Approximate values from a learned model for real and hypothetical materials

[ML-r2SCAN] Mn₃Al₁₄O₂₄ in Pmm2: negative ratio of transverse to axial strain = 0.279
[ML-r2SCAN+U] Ti₃SnO₈ in P6₃mc: negative ratio of transverse to axial strain = 0.324
[ML-r2SCAN+rVV10] Sc₁₅Cr₅Bi₃Sb₉ in Cmm2: negative ratio of transverse to axial strain = 0.246
[ML-r2SCAN+rVV10] Ag2BeHfTe4 in I-4: negative ratio of transverse to axial strain = 0.381
[ML-r2SCAN] Al₈Cu in I4/mmm: negative ratio of transverse to axial strain = 0.313
[ML-r2SCAN+U] Sn₂MnIrO₆ in I4/m: negative ratio of transverse to axial strain = 0.336
[ML-r2SCAN+U] RbBaMnO₄ in Pnma: negative ratio of transverse to axial strain = 0.300
[ML-r2SCAN+rVV10] WMoSeS₃ in P3m1: negative ratio of transverse to axial strain = 0.212
[ML-r2SCAN+U] NiInCl₅ in C2/c: negative ratio of transverse to axial strain = 0.273
[ML-r2SCAN] Hf10Ge4N3 in I4/mmm: negative ratio of transverse to axial strain = 0.332
[ML-r2SCAN] Sc6RhCu in I4/mmm: negative ratio of transverse to axial strain = 0.282
[ML-r2SCAN] CaGeO4 in P-1: negative ratio of transverse to axial strain = 0.299
[ML-r2SCAN+rVV10] NaAlH₁₂C₃N₉ in P2₁/c: negative ratio of transverse to axial strain = 0.315
[ML-r2SCAN] Sb3AgTe2 in C2/m: negative ratio of transverse to axial strain = 0.314
[ML-r2SCAN] YAu₂Zn₂Ga₂ in R3̄m: negative ratio of transverse to axial strain = 0.382
[ML-r2SCAN+rVV10] ScIn₃Bi₄ in C2/m: negative ratio of transverse to axial strain = 0.368
[ML-r2SCAN] Ba₃Sr₆Ca₂Mg₈Pd in P3m1: negative ratio of transverse to axial strain = 0.306
[ML-r2SCAN] Y₃Cr₁₂Ge₃S₂₈ in Cmce: negative ratio of transverse to axial strain = 0.264
[ML-r2SCAN] La₄Lu₂Zn₃Ge₃O₁₈ in P3m1: negative ratio of transverse to axial strain = 0.324
[ML-r2SCAN] Be₃Nb₂I₆O₂₃ in Pbam: negative ratio of transverse to axial strain = 0.193
[ML-r2SCAN] Ti₉Nb₂Zn₄In₁₄Pt₃ in P4mm: negative ratio of transverse to axial strain = 0.280
[ML-r2SCAN] La₂TiPd₄As₄ in Pm: negative ratio of transverse to axial strain = 0.336
[ML-r2SCAN+rVV10] BiSnF₅ in Pmn2₁: negative ratio of transverse to axial strain = 0.283
[ML-r2SCAN+U] MnRhO₄ in I4₁md: negative ratio of transverse to axial strain = 0.317